Estimates for ideal, clean interfaces

| Crystal | Method | Remark | Work per unit area to separate the interface into two free surfaces [J/m^2] |
|---|---|---|---|
| orthorhombic BiGaO3 (100)/orthorhombic MgSiN2 (010) junction | surrogate r2SCAN+rVV10 | - | 1.97 |
| cubic CoAl (110)/rhombohedral KTbS2 (10-14) junction | surrogate r2SCAN+rVV10 | this method failed a lab check: work of separation | 1.34 |
| tetragonal MnPt (110)/orthorhombic Ti6Ge5 (010) junction | surrogate r2SCAN+rVV10 | - | 3.34 |
| P63/mcm Hf5Ge3(10-10) on I4/mmm Y2BiO2(001) | surrogate r2SCAN+rVV10 | - | 2.62 |
| cubic VTc (111)/cubic Nb3Au (100) junction | surrogate r2SCAN+rVV10 | - | 5.05 |
| hexagonal Pt2B (0001)/orthorhombic NiSi (011) junction | surrogate r2SCAN+rVV10 | - | 3.42 |
| tetragonal Ta2Ni (211)/cubic TaN (100) junction | surrogate r2SCAN+rVV10 | - | 3.58 |
| I41/amd LuVO4(100) on I41/a HfGeO4(103) | surrogate r2SCAN+rVV10 | - | 1.12 |